Estimates, from a fitted model

Columns: ML-estimated high-frequency dielectric constant; ML-estimated energy gap [eV]; ML-estimated enthalpy of formation [eV/atom]; ML-estimated bulk modulus [GPa]; ML-estimated volume per atom [Å³ per atom]
YH8NC2, 3.10 4.62 -0.42 29.4 8.9
mercury(II) phosphide (Hg3P2), 14.7 0.66 0.01 39.3 23
IrNiO3, 9.5 0.64 -1.03 206 10.0
Pb0.88Sn0.12Se, 24.8 0.09 -0.49 52 29
Al0.71In0.29N, 4.66 3.75 -1.15 179 11.7
CaRbBrCl2, 2.65 7.10 -2.51 22.3 32
EuCl0.15Br2.85, 4.28 2.50 -2.05 25.8 30
Fe0.4Cu0.6Cr2S4, 11.4 0.75 -0.82 89 17.3
LiMnF3, 2.04 7.22 -3.05 74 11.2
Eu0.2Ba0.8Te, 5.7 2.31 -2.00 33.7 41
MgTi2As2O10, 3.73 3.24 -2.42 103 12.0
Zr4Si2SnS13, 6.8 1.87 -1.34 34.7 23
MoAl6O12 (R-3), 3.71 3.59 -3.08 182 9.9
Zn0.94Fe0.06S, 5.3 3.31 -1.01 76 19.7
NbPr2I5Br6, 4.73 1.81 -1.41 16.5 36
HfSrTe3, 10.6 0.62 -1.33 43.0 32
Tb0.5Dy1.5Ti2O7, 5.0 3.54 -3.63 197 11.9
OsI2.92Cl0.08, 8.2 0.84 -0.09 17.7 34
B2Te3, 8.6 1.58 0.06 23.2 25
V4Mn7LaPO17, 4.68 1.83 -2.46 140 11.4
K0.95Na0.05NiF3, 2.13 5.35 -2.62 82 13.0
tellurium dichloride (TeCl2), 5.0 2.32 -0.51 14.9 30
In2ZnLiN3, 6.7 1.48 -0.24 119 12.7
Zn2Ge, 17.8 0.71 -0.04 71 18.0
Be3P2, 8.2 1.56 -0.49 98 12.8
W3Cu7Ga2S16, 6.2 1.92 -0.57 42.8 21
Hf0.85Lu0.15O1.9, 4.27 5.50 -3.86 185 11.7
TaNa2SbO5, 3.79 3.48 -2.33 61 14.1
Cu3Ti4BaO12, 6.2 1.77 -2.61 177 10.6
Sn0.1Ge0.9S2, 5.1 3.22 -0.45 21.1 25
TlNa3B2O6, 2.91 3.21 -2.08 65 11.8
Sb4MnSe7, 15.1 0.77 -0.34 32.8 26